Estimates from a network trained on simulations (not calculations):

| Compound | Symmetry | System | Functional | Defect formation energy [eV] |
|---|---|---|---|---|
| Zr3Au4C6 | R-3m | neutral Zr vacancy, Zr-rich | ML-DFT (r2SCAN) | 6.3 |
| trigonal Sn₄Ca | P3₁21 | neutral tin vacancy (V_Sn), Sn-rich | ML-DFT (r2SCAN) | 0.6 |
| RbBiTe2 | R-3m | neutral Te vacancy, Te-rich | ML-r²SCAN+rVV10 | 2.3 |
| rhombohedral Ti₃CrNa₄S₈ | R3m | neutral titanium vacancy (V_Ti), Ti-rich | ML-DFT (r2SCAN) | 3.1 |
| PdSiS3 | C2/m | neutral S vacancy, S-rich | ML-r²SCAN+rVV10 | 2.4 |
| cubic TeN | F-43m | neutral tellurium vacancy (V_Te), Te-rich | ML-DFT (r2SCAN) | -0.3 |
| Zr6Sn4B9 | P3m1 | neutral Sn vacancy, Sn-rich | ML-DFT (r2SCAN) | 0.6 |
| Au3Ag2Ge2 | I4/mmm | neutral Ge vacancy, Ge-rich | ML-DFT (r2SCAN) | 0.2 |
| tetragonal ZnTa | P4/nmm | neutral tantalum vacancy (V_Ta), Ta-rich | ML-DFT (r2SCAN) | 2.4 |
| rhombohedral Hf₇CaBaO₁₆ | R3 | neutral oxygen vacancy (V_O), O-rich | ML-DFT (r2SCAN) | 6.4 |
| Ni8Zn | P-31m | neutral Ni vacancy, Ni-rich | ML-DFT (r2SCAN) | 1.3 |
| GaZr3N4 | Pm-3m | neutral N vacancy, N-rich | ML-DFT (r2SCAN) | 1.8 |
| KLi7Bi8O16 | C2/c | neutral O vacancy, O-rich | ML-DFT (r2SCAN) | 3.2 |
| hexagonal Zr₃GeN₂ | P6₃/mmc | neutral nitrogen vacancy (V_N), N-rich | ML-DFT (r2SCAN) | 3.6 |
| orthorhombic magnesium metagermanate | Cmcm | neutral oxygen vacancy (V_O), O-rich | ML-DFT (r2SCAN) | 4.8 |
| orthorhombic PF₈B | Pbcm | neutral boron vacancy (V_B), B-rich | ML-r²SCAN+rVV10 | 13.5 |